# ML estimates for materials that may not exist

crystal  method  remark  valence band discontinuity ΔEv (positive if higher in InP) [eV]
junction between InP and Al0.5625Ga0.4375As0.25Sb0.75, (001) orientation, at the in-plane lattice constant of InP  ML-HSE06 + spin-orbit coupling  this method failed a lab check  -0.9